Surrogate-model predictions

With ML-r2SCAN+rVV10, we obtain for TiSi2(001) [Cmcm] covered by cubic CoAl(110) a work of separation of 3.3 J/m². Calculations on trigonal Ta2C(0001) covered by CsCl-type PrMg(100) with ML-r2SCAN+rVV10 yield a work of separation of 2.8 J/m². With ML-r2SCAN+rVV10, we obtain for cubic InP(110) covered by cubic VH2(110) (remark: this method failed a lab check: work of separation) a work of separation of 1.6 J/m². With ML-r2SCAN+rVV10, we obtain for cubic NaCl(110) covered by cubic Mo3Ga(110) (remark: this method failed a lab check: work of separation) a work of separation of 1 J/m².